ML-r²SCAN gives the a-Al2O3/BeN interface (remark: a learned potential made the glass; this method failed a lab check) a metal gate effective work function of 3.79 eV.